Estimated by a model fitted to DFT

formula  theory  W_sep [J/m2]
I4/mcm CoSn2(110) on I4/mmm MoSi2(001)  surrogate r2SCAN+rVV10  2.39
6H SiC(0001)B deposited on P3̄m1 MgBe₂N₂(0001)  surrogate r2SCAN+rVV10  2.55
I4/mmm Sr2ZnN2(001) on P-6m2 GaSe(0001)  surrogate r2SCAN+rVV10  0.45
I4̄2d CdSnAs₂(100) deposited on P4̄m2 InGaAs₂(001) [zincblende (100)]  surrogate r2SCAN+rVV10  0.63
P4/nmm ThOS(001) deposited on Fm3̄m Li₂O(111)  surrogate r2SCAN+rVV10  0.3
Fm3̄m ThGe(100) deposited on I4/mmm In(110)  surrogate r2SCAN+rVV10  1.28
Im3̄m Mo(111) deposited on P3̄1c Ti₆O(0001)  surrogate r2SCAN+rVV10  4.8
Pm3̄m UO₃(100) deposited on F4̄3m TiPtGe(110)  surrogate r2SCAN+rVV10  2.15
Fm3̄m PbTe(100) deposited on P4₂/mmc PtS(101)  surrogate r2SCAN+rVV10  0.95
I4/mmm Dy₂O₂Te(102) deposited on P6₃mc CdSe(112̄0)  surrogate r2SCAN+rVV10  0.47
P63mc InN(10-10) on Pmc21 InGaN2(100) [wurtzite (11-20)]  surrogate r2SCAN+rVV10  1.79
Pnma ZrPtGe(100) on P4/mmm PdHg(101)  surrogate r2SCAN+rVV10  3.07
F4̄3m GaP(100) deposited on P4/nmm NdOCl(001)  surrogate r2SCAN+rVV10  0.55
I4̄2m Cu₂HgGeS₄(001) deposited on F4̄3m GaAs(100)  surrogate r2SCAN+rVV10  1.06
I4/mmm Y2BiO2(001) on Fm-3m Cu(111)  surrogate r2SCAN+rVV10  2.85
R3̄m RbLaO₂(0001) deposited on C2/c BiVO₄(110)  surrogate r2SCAN+rVV10  0.55